Estimates for ideal, clean interfaces

Formula	Theory	Remark	Work of separation [J/m²]
Hf<sub>2</sub>Ge(112) on top of Li<sub>2</sub>CeN<sub>2</sub>(0001)	ML-estimated r²SCAN+rVV10	this method failed a lab check: work of separation	1.65
Fm-3m LaS(100) on Pm-3m CsAu(100)	ML-estimated r²SCAN+rVV10	this method failed a lab check: work of separation	0.65
TmAu(110) on top of RuGa<sub>2</sub>(111)	ML-estimated r²SCAN+rVV10	this method failed a lab check: work of separation	2.57
P63/mmc Co(10-10) on Fm-3m LiH(100)	ML-estimated r²SCAN+rVV10	this method failed a lab check: work of separation	1.29
Fe(100) on top of V<sub>2</sub>B<sub>3</sub>(111)	ML-estimated r²SCAN+rVV10	-	3.95
Sr<sub>2</sub>Sn(001) on top of perovskite CaSnO<sub>3</sub>(010)	ML-estimated r²SCAN+rVV10	-	1.93
LaCu<sub>2</sub>(10-11) on top of Nb<sub>2</sub>Se<sub>9</sub>(010)	ML-estimated r²SCAN+rVV10	this method failed a lab check: work of separation	2.03
bcc W(111) on top of CaTe(100)	ML-estimated r²SCAN+rVV10	this method failed a lab check: work of separation	1.31
Ca(111) on top of Mg<sub>3</sub>Sb<sub>2</sub>(10-11)	ML-estimated r²SCAN+rVV10	this method failed a lab check: work of separation	1.08
Fm-3m ThGe(100) on Pm-3m LaCd(100)	ML-estimated r²SCAN+rVV10	-	1.85
PdSi(101) on top of Po(100)	ML-estimated r²SCAN+rVV10	-	1.16
TaRu(110) on top of V(110)	ML-estimated r²SCAN+rVV10	-	5.12